Estimates, from a fitted model

ML-estimated melting temperature T_m [K]:
cubic Hf0.85Ta0.15C0.94 (Fm-3m): 3919
CaTl2: 964
Ba2Cu(SmO3)2: 2011
In2SnS4: 1088
AsPbS3: 830
KSbS3: 739
Ba2Si5Pd3: 1510
Pd3P2: 1267
Ti5Ru3: 1999
Co0.8Pd1.2: 1546
orthorhombic KTi6CCl15 (Pmma): 808
NaRh0.01Tl0.99: 564
Cs3AlSb2: 908
Rb4CuCl6: 727
K2CoI4: 707
Rb3Mn2: 598